{"compound": "film of Pnma YF3(010) on Pbcm TlF(100)", "method": "ML-r2SCAN+rVV10 with HSE06 band edges", "Ev(YF3) - Ev(TlF) [eV]": -4.39}
{"compound": "film of Pnnm CaCl2(010) on R-3m Bi2Te3(0001)", "method": "ML-r2SCAN+rVV10 with HSE06 band edges", "Ev(CaCl2) - Ev(Bi2Te3) [eV]": -3.11}
{"compound": "film of C2/c GdNbO4(110) on Pnma CaSnO3(100)", "method": "ML-r2SCAN+rVV10 with HSE06 band edges", "remark": "4f levels left out", "Ev(GdNbO4) - Ev(CaSnO3) [eV]": 0.47}
{"compound": "film of P-43m Cu3TaS4(100) on P6_3mc ZnO(11-20)", "method": "ML-r2SCAN+rVV10 with HSE06 band edges", "Ev(Cu3TaS4) - Ev(ZnO) [eV]": 0.63}
{"compound": "film of Cmc2_1 Ca3Ti2O7(110) on F-43m GaAs(110)", "method": "ML-r2SCAN+rVV10 with HSE06 band edges", "Ev(Ca3Ti2O7) - Ev(GaAs) [eV]": -3.57}
{"compound": "film of P6_3mc PbI2(0001) [4H polytype] on I4/mmm OsAl2(101), coincidence cell 3", "method": "ML-r2SCAN+rVV10 with HSE06 band edges", "Ev(PbI2) - Ev(OsAl2) [eV]": -2.27}
{"compound": "film of Cc Cu2GeS3(010) on Pnma BaCu2S2(001)", "method": "ML-r2SCAN+rVV10 with HSE06 band edges", "Ev(Cu2GeS3) - Ev(BaCu2S2) [eV]": 0.06}
{"compound": "film of R-3m LaCuO2(01-12) on R-3m KLaO2(10-14), coincidence cell 2", "method": "ML-r2SCAN+rVV10 with HSE06 band edges", "Ev(LaCuO2) - Ev(KLaO2) [eV]": 0.48}
{"compound": "film of R-3m GeSb2Te4(0001) on F-43m CdTe(110)", "method": "ML-r2SCAN+rVV10 with HSE06 band edges", "Ev(GeSb2Te4) - Ev(CdTe) [eV]": 0.69}
{"compound": "P42/mnm RuIn3(100) on P3221 SiO2(10-10)", "method": "ML-r2SCAN+rVV10 with HSE06 band edges", "Ev(RuIn3) - Ev(SiO2) [eV]": 4.09}
{"compound": "film of P-3m1 CaMg2N2(0001) on Fm-3m CeO2(111)", "method": "ML-r2SCAN+rVV10 with HSE06 band edges", "Ev(CaMg2N2) - Ev(CeO2) [eV]": 2.26}
{"compound": "film of Fm-3m PbSe(100) on P6_3/mmc MoSe2(0001)", "method": "ML-r2SCAN+rVV10 with HSE06 band edges", "Ev(PbSe) - Ev(MoSe2) [eV]": 0.74}
{"compound": "film of Pnma Zr3N4(100) on Imma Zn2SnO4(010) [spinel (110)], coincidence cell 3", "method": "ML-r2SCAN+rVV10 with HSE06 band edges", "Ev(Zr3N4) - Ev(Zn2SnO4) [eV]": 1.47}
{"compound": "film of R-3m RbTbSe2(10-11) on P-42_1m BaS3(100), coincidence cell 2", "method": "ML-r2SCAN+rVV10 with HSE06 band edges", "remark": "4f levels left out", "Ev(RbTbSe2) - Ev(BaS3) [eV]": 0.24}
{"compound": "I4/mmm Ca2ZnN2(001) on Fm-3m SrTe(100)", "method": "ML-r2SCAN+rVV10 with HSE06 band edges", "Ev(Ca2ZnN2) - Ev(SrTe) [eV]": 0.62}
{"compound": "film of P4mm PbTiO3(100) on P6_3/mmc LiO(10-12)", "method": "ML-r2SCAN+rVV10 with HSE06 band edges", "Ev(PbTiO3) - Ev(LiO) [eV]": 0.39}
{"compound": "film of Pnna BiTaO4(010) on Fm-3m AgBr(111)", "method": "ML-r2SCAN+rVV10 with HSE06 band edges", "Ev(BiTaO4) - Ev(AgBr) [eV]": -1.19}
{"compound": "Pm-3m Na3OCl(110) on P-3m1 Ge2Sb2Te5(0001)", "method": "ML-r2SCAN+rVV10 with HSE06 band edges", "Ev(Na3OCl) - Ev(Ge2Sb2Te5) [eV]": -0.56}
{"compound": "film of Ia-3d Y3Al5O12(110) on R-3c AlF3(01-12)", "method": "ML-r2SCAN+rVV10 with HSE06 band edges", "Ev(Y3Al5O12) - Ev(AlF3) [eV]": 3.78}
{"compound": "R-3c Ga2O3(0001) on I-42m Zr3GeO8(001)", "method": "ML-r2SCAN+rVV10 with HSE06 band edges", "Ev(Ga2O3) - Ev(Zr3GeO8) [eV]": 0.86}
{"compound": "film of P2_13 FeSi(110) on P6_3/mmc MoSe2(0001)", "method": "ML-r2SCAN+rVV10 with HSE06 band edges", "Ev(FeSi) - Ev(MoSe2) [eV]": -0.01}
{"compound": "film of I4_1/a SrMoO4(001) on P-3m1 CaMg2As2(0001)", "method": "ML-r2SCAN+rVV10 with HSE06 band edges", "Ev(SrMoO4) - Ev(CaMg2As2) [eV]": -4.57}
{"compound": "film of C2/m As2Te3(001) on F-43m CuI(100)", "method": "ML-r2SCAN+rVV10 with HSE06 band edges", "Ev(As2Te3) - Ev(CuI) [eV]": -0.01}
{"compound": "film of R-3m NaScO2(0001) on P2/c ZnWO4(110)", "method": "ML-r2SCAN+rVV10 with HSE06 band edges", "Ev(NaScO2) - Ev(ZnWO4) [eV]": 3.06}